ML-HSE predicts that a Beᵢ center in monoclinic HgBeSe₂ [C2/c] (remark: further charges may be stable) has a transition level above valence band (+1/0) of 1.7 eV.
ML-r2SCAN with HSE06 band edges predicts that a Ti_Al center in ABW-type RbAlSiO₄ (remark: further charges may be stable) has a transition level above valence band (+1/0) of 4.5 eV.
ML-HSE gives a Laᵢ center in triclinic La₂O₂(O₂) [P1̄] (remark: further charges may be stable) a transition level above valence band (+1/0) of 3.2 eV.
ML-r2SCAN with HSE06 band edges predicts that a Liᵢ center in orthorhombic Y₂O₃ [Pnma] (remark: further charges may be stable) has a transition level above valence band (+1/0) of 4.2 eV.
ML-r2SCAN with HSE06 band edges gives a v_As center in trigonal Sr₃La₃AsSi₂O₁₄ [P321] (remark: further charges may be stable) a transition level above valence band (+1/0) of 1.4 eV.
ML-r2SCAN with HSE06 band edges predicts that an O_As center in monoclinic SrGa₂As₂ [P2/m] (remark: further charges may be stable) has a transition level above valence band (+1/0) of 0.2 eV.
ML-r2SCAN with HSE06 band edges gives a Teᵢ center in tetragonal Y₂O₂Te [I4/mmm] (remark: further charges may be stable) a transition level above valence band (+1/0) of 0.3 eV.
ML-r2SCAN with HSE06 band edges gives Bi on Ga's site in Ga7Al7BiAs13 [R3] (remark: further charges may be stable) a transition level above valence band (+1/0) of 0.7 eV.